Machine-learning estimates, not calculations

- diamond-cubic C (#227), interstitial W diffusion, q=+2: ML-HSE06 migration barrier 3.63 eV
- β-Si<sub>3</sub>N<sub>4</sub> (#176), interstitial C diffusion, q=-2: surrogate r2SCAN migration barrier 0.97 eV
- orthorhombic Si<sub>2</sub>N<sub>2</sub>O (#36), interstitial Lu diffusion, q=+3: estimated r2SCAN migration barrier 1.4 eV
- 4H-SiC (#186), interstitial Fe diffusion, q=+3: ML-predicted r2SCAN migration barrier 2.81 eV
- zinc-blende GaP (#216), interstitial La diffusion, q=+3: surrogate r2SCAN migration barrier 1.43 eV
- zircon-type HfSiO<sub>4</sub> (#141), interstitial W diffusion, q=+1: ML-r2SCAN migration barrier 1.33 eV
- θ-Al<sub>2</sub>O<sub>3</sub> (#12), Sb–vacancy pair moving on the Al sublattice, q=-1: surrogate r2SCAN migration barrier 3.12 eV
- InP (F-43m), Zr migration by the interstitial mechanism, zinc-blende, charge +1: surrogate HSE06 migration barrier 1.7 eV
- monoclinic HfO<sub>2</sub> (#14), interstitial Se diffusion, q=0: estimated HSE06 migration barrier 1.96 eV
- fluorite-type CaF<sub>2</sub> (#225), Cl–vacancy pair moving on the F sublattice, q=+1: ML-predicted HSE06 migration barrier 1.77 eV
- LaAlO3 (R-3c), Pt migration by the interstitial mechanism, rhombohedral, charge +2: surrogate HSE06 migration barrier 2.47 eV
- In2O3 (Ia-3), Ag migration by the interstitial mechanism, bixbyite, charge +2: ML-estimated r2SCAN migration barrier 0.78 eV